Neural-network predictions for known or invented materials (not first-principles results)

Formula; Theory; γ_int [J/m^2]
V3Sb contact on BAs(110); ML-r2SCAN; 1.15
CaSi contact on O-terminated diamond(001); ML-r2SCAN; -4.26
VRh contact on Si(001), with segregated Bi; ML-r2SCAN; 0.02
TiAl contact on GaP(001); ML-r2SCAN; 0.09
Y5Ge3 contact on InGaAs2(110); ML-r2SCAN; -0.99
ZrIr3 contact on O-terminated diamond(110); ML-r2SCAN; 0.57
TiB on 6H-SiC(000-1); ML-r2SCAN; 1.62
Ru2B3 contact on O-terminated diamond(001); ML-r2SCAN; -1.78
NiGa contact on AlGaAs2(001); ML-r2SCAN; 1.01
YAs contact on AlGaN2(10-10); ML-r2SCAN; 1.55
ZrC contact on Si(111); ML-r2SCAN; 0.77
IrSi contact on N-terminated diamond(001); ML-r2SCAN; 3.53